Estimated by a model fitted to DFT

{"compound": "HfSiO4", "space_group": "I41/amd", "system": "first-neighbour pair formed by a single Ta atom replacing Si and In occupying one Si site", "method": "estimated HSE06", "remark": "shallow levels aren't counted", "thermodynamic charge transition level (+1/0) from the valence band [eV]": 0.56}
{"compound": "β-Ga2O3", "system": "substitutional Ge on the Ga sublattice paired with Zn on the Ga site", "method": "estimated HSE06", "remark": "shallow levels aren't counted", "(+1/0) level measured from the valence band maximum [eV]": 0.61}